# Properties predicted by machine learning for real and hypothetical materials (not first-principles results)

With ML-r2SCAN with hybrid band edges, we obtain for a-Ti₀.₉Ta₀.₁O₂.₀₅ in contact with GaN (remark: a learned potential made the glass; this method failed a lab check) a conduction band offset (CBO, Ti₀.₉Ta₀.₁O₂.₀₅ relative to GaN) of 0.66 eV. Calculations on a-Sc₀.₉Ta₀.₁O₁.₆ in contact with monolayer WSe₂ with ML-r2SCAN with hybrid band edges (remark: a learned potential made the glass; this method failed a lab check) yield a conduction band offset (CBO, Sc₀.₉Ta₀.₁O₁.₆ relative to WSe₂) of 1.80 eV.